Neural-network predictions for possibly hypothetical materials (not simulated directly):

According to ML-r2SCAN+U, triclinic TlNi₈B₁₅O₃₂ [P1] has a hole mass parallel to the c-axis of 8.6 m0.